crystal, space group, functional, result
K3BiO4, "P2/c, monoclinic", ML-r2SCAN, ε_inf 3.42
scheelite-type LuPO4, -, ML-r2SCAN+U and HSE06, ε_inf 3.26
TcSnF6, Imm2, ML-PBE0, ε_inf 2.67
CaMg3Zr6Ti2O20, "P2, monoclinic", ML-r2SCAN, ε_inf 4.34
Mg4CdPt3WO14, "P1, triclinic", ML-r2SCAN, electronic part of the relative permittivity at the r²SCAN level 5.74
Lu2In2Te3Se, "Cc, monoclinic", ML-r2SCAN, electronic part of the relative permittivity at the r²SCAN level 11.6
YAl3S6, R-3, ML-r2SCAN, electronic part of the relative permittivity at the r²SCAN level 6.00
YFeVO6, P312, ML-HSE06, ε_inf 6.17
YTa2O5N, "Pna2_1, orthorhombic", ML-HSE06, ε_inf 5.06
MgGe2As2O10, "C2, monoclinic", ML-r2SCAN, electronic part of the relative permittivity at the r²SCAN level 3.29
Ag2MgGeTe4, "P1, triclinic", ML-r2SCAN, electronic part of the relative permittivity at the r²SCAN level 9.7
CsScCl2F2, P4/mmm, ML-HSE06, ε_inf 2.56
In4NP3, "P-43m, cubic", ML-HSE06, ε_inf 9.3
MnK4H4O4·4H2O, P-1, ML-HSE06, ε_inf 2.31
K3VSe4, "I-42m, tetragonal", ML-r2SCAN and r2SCAN+rVV10, ε_inf 4.51
Na6SbP, "P-6m2, hexagonal", ML-r2SCAN and r2SCAN+rVV10, ε_inf 7.04
ZnScInSe3, "P2_1/m, monoclinic", ML-r2SCAN, electronic part of the relative permittivity at the r²SCAN level 8.6
BaBi2O4, "Pbcm, orthorhombic", ML-HSE06, ε_inf 4.12
AgTiVO5, "P-1, triclinic", ML-HSE06, ε_inf 4.90
Cs6YNb3In6O21, C2/c, ML-HSE06, ε_inf 3.58
CuInSb2Se5, "Cmc2_1, orthorhombic", ML-r2SCAN, electronic part of the relative permittivity at the r²SCAN level 14.1
KLaSiO4, "P2_1, monoclinic", ML-HSE06, ε_inf 2.96
Li5Fe3Sn2O10, "P-1, triclinic", ML-HSE06, ε_inf 4.05
K2CuP2O7, "C2, monoclinic", ML-HSE06, ε_inf 2.43
Ba2Mg2As2Se, R-3m, ML-HSE06, ε_inf 6.72
Ti8Cr8NiO39, "C2/m, monoclinic", ML-HSE06, ε_inf 5.05
PbGeClF3, P213, ML-r2SCAN and r2SCAN+rVV10, ε_inf 3.58
Na2Si4O9, "P6_3/m, hexagonal", "ML-HSE06, on the structure from r2SCAN", HSE06 electronic dielectric constant 2.48
PbPtF6, "R-3, rhombohedral", ML-r2SCAN and HSE06, ε_inf 2.99
Sr2Ta9P3Pb8O48, "P-1, triclinic", ML-HSE06, ε_inf 4.29
As2Te2S, P21/c, "ML-HSE06, on the structure from LAK", HSE06 electronic dielectric constant 10.8
trigonal kalsilite (KAlSiO4), -, ML-r2SCAN, ε_inf 2.32